Approximate values from a learned model for materials that may not exist:

formula & theory & remark & energy of formation from the elements [eV per atom] \\
\hline
amorphous Sb27In9Se64 & ML-r2SCAN+rVV10 & a learned potential made the glass & -0.2 \\
amorphous AlCaZnO$_x$ (Al:Ca:Zn = 56:30:14) & ML-r2SCAN+rVV10 & a learned potential made the glass & -3.1 \\
amorphous Al–In–Se (47 at.% Al, 13 at.% In and 40 at.% Se) & ML-r2SCAN+rVV10 & a learned potential made the glass & -0.7 \\
amorphous SiLiAlO$_x$ (Si:Li:Al = 49:33:18) & ML-r2SCAN+rVV10 & a learned potential made the glass & -2.9 \\
amorphous Ge–Sb–Te–S (18 at.% Ge, 35 at.% Sb, 37 at.% Te and 10 at.% S) & ML-r2SCAN+rVV10 & a learned potential made the glass & 0.0 \\
amorphous silicon boron phosphorus oxide (B/(Si+B+P) = 0.16, P/(Si+B+P) = 0.07) & ML-r2SCAN+rVV10 & a learned potential made the glass & -2.9 \\
amorphous In62Si27Zn11 oxide & ML-r2SCAN+rVV10 & a learned potential made the glass & -2.1 \\
amorphous Sn–Ge–Si–Te (24 at.% Sn, 20 at.% Ge, 41 at.% Si and 15 at.% Te) & ML-r2SCAN+rVV10 & a learned potential made the glass & 0.1 \\